All values below are estimates from a machine-learned model of what the named method would give, not calculations or measurements. Some random noise has been added.

Evaluating the segregation energy (negative when the best interface site is more stable than a site inside the semiconductor) for B on a host lattice site at an interface site in the EuSi₂/Ge (110) stack (remark: an idealized interface) with ML-estimated DFT (r2SCAN) gives about -0.9 eV.
The ML-estimated DFT (r2SCAN) functional places the segregation energy (minimum dopant energy over interface sites minus its energy within the semiconductor) for an extra Fe atom between lattice sites at an interface site in the Zn (hcp)/SiGe (110) stack (remark: an idealized interface) at -1.6 eV.
The interface segregation energy (referenced to the dopant inside the semiconductor, negative if the best interface site attracts it) for the Ni_i defect at the interface between Ni₃Ge and Ge (110) (remark: an idealized interface), according to ML-estimated DFT (r2SCAN), is -1.74 eV.
The ML-estimated DFT (r2SCAN) data give the interface segregation energy (referenced to the dopant inside the semiconductor, negative if the best interface site attracts it) for the Mo_i defect located at the Si (001)/Y₀.₈Sr₀.₂O₁.₄ boundary (remark: an idealized interface; a learned potential made the glass) as about 0.4 eV.
The interface segregation energy (lowest-energy interface site minus semiconductor bulk site) obtained with ML-estimated DFT (r2SCAN) for an extra Al atom between lattice sites located at the SiGe (001)/Y₂Au boundary (remark: an idealized interface) is -3.56 eV.
The ML-estimated DFT (r2SCAN) result for the segregation energy (best interface site versus semiconductor bulk, negative values favour pile-up) of substitutional B at the plane of contact between ZrSi₂ and SiGe (110) (remark: an idealized interface) is -1.1 eV.
In ML-estimated DFT (r2SCAN), the segregation energy (energy change on moving the dopant from inside the semiconductor to its most stable interface site) associated with Sn on a host lattice site where K meets SiGe (110) (remark: an idealized interface) is -0.36 eV.
The ML-estimated DFT (r2SCAN) data give the best-site segregation energy (interface minus semiconductor interior) for Bi on the Si sublattice sitting between the Ta₂Si (CuAl2 type) film and the Si (001) surface (remark: an idealized interface) as -0.5 eV.
For substitutional N on the Ge site where La₃Se₄ meets Ge (001) (remark: an idealized interface), the ML-estimated DFT (r2SCAN) segregation energy (minimum dopant energy over interface sites minus its energy within the semiconductor) is -2.41 eV.
